Estimated by a model fitted to DFT

{"formula": "I4/mmm Y2BiO2(101) on Cmcm TaB(111)", "xc": "ML-r²SCAN+rVV10", "interface separation energy [J/m²]": 2}
{"formula": "Ta(110) on N-ended TaN(10−12) (tungsten carbide structure)", "xc": "ML-r²SCAN+rVV10", "remark": "this method has passed no lab check, and failed one on pairs that react", "work of interfacial separation per unit area [J/m²]": 4.5}
{"formula": "orthorhombic PtGe2(010) on top of cubic InP(110)", "xc": "ML-r²SCAN+rVV10", "remark": "this method failed a lab check: work of separation", "interface separation energy [J/m²]": 1.1}
{"formula": "P-3m1 Sb2Te(0001) on Pm-3n W(111)", "xc": "ML-r²SCAN+rVV10", "interface separation energy [J/m²]": 3}